formula, symmetry, theory, Debye temperature [K]
SnN2O6, No. 12, ML-r²SCAN, 288